{"formula": "rhombohedral RaCs2O2", "sg": "R-3m", "xc": "ML-HSE06", "predicted VBM–CBM gap [eV]": 2.12}
{"formula": "junction between β-AlGaO3 and β-(In0.125Ga0.875)2O3 on a (−201) β-Al0.5In0.25Ga1.25O3 substrate", "xc": "an ML model of a dielectric-dependent hybrid + spin-orbit coupling", "remark": "this method failed a lab check", "VBO (β-AlGaO3 relative to β-In0.25Ga1.75O3) [eV]": -0.27}
{"formula": "tetragonal BeHgSe2", "sg": "P-4m2", "xc": "ML-r2SCAN", "valence-band hole effective mass [m0]": 0.54}
{"formula": "monoclinic Zn3Ca2Si3Ge4O18", "sg": "P21/m", "xc": "ML-r2SCAN", "enthalpy of formation [eV/atom]": -2.35}
{"formula": "triclinic Mo4Na3K5O16", "sg": "P1", "case": "Eu(Na) center", "xc": "ML-r2SCAN with HSE06 band edges", "remark": "further charges may be stable", "transition level ε(+/0) measured from the VBM [eV]": 5.02}
{"formula": "monoclinic Rh5Fe6Al5O24", "sg": "C2/c", "xc": "ML-r2SCAN+U", "modulus of rigidity [GPa]": 85}
{"formula": "melt-quenched amorphous Fe85H15 (mass density 2.189 g cm⁻³)", "xc": "ML-r2SCAN+rVV10", "remark": "a learned potential made the glass", "per-atom formation energy [eV/atom]": 0.22}
{"formula": "LaPt5 on top of GaN(000-1)", "xc": "ML-r2SCAN", "specific interface energy γi [J/m2]": 1.03}
{"formula": "monolayer TiS3/NiTe2", "xc": "ML-r2SCAN+rVV10 with HSE06 band edges", "remark": "this method failed a lab check", "n-SBH [eV]": 0.31}
{"formula": "Cd5Hg5Sb6Te4S15", "sg": "P21/m", "xc": "ML-r2SCAN+rVV10", "modulus of rigidity [GPa]": 13.9}
{"formula": "junction between In0.5625Al0.4375As0.9375P0.0625 and In0.1875Al0.8125As0.1875Sb0.8125 on a (001) In0.875Al0.125As substrate", "xc": "ML-HSE06 + spin-orbit coupling", "remark": "this method failed a lab check", "CBO (In0.1875Al0.8125As0.1875Sb0.8125 relative to In0.5625Al0.4375As0.9375P0.0625) [eV]": 0.74}
{"formula": "cubic Ti (titanium)", "sg": "Im-3m", "case": "dilute solid solution of manganese", "xc": "ML-r2SCAN", "solution energy relative to the elemental solute [eV]": -0.11}
{"formula": "ErGa2 on top of Si(001)", "xc": "ML-r2SCAN", "specific interface energy γi [J/m2]": 0.73}
{"formula": "Pb3Sn/ZrO2 stack, interfacial oxygen 7 nm⁻²", "xc": "ML-r2SCAN", "remark": "a learned potential made the glass", "work of separation W_sep without relaxation [J/m2]": 2.93}
{"formula": "Ni(111)/wurtzite-structured ZnO(11−20) stack", "xc": "ML-r2SCAN+rVV10 with HSE06 band edges", "n-SBH [eV]": 0.20}
{"formula": "RbBaHfTaO6", "sg": "Cmcm", "xc": "ML-r2SCAN", "electronic dielectric constant": 4.33}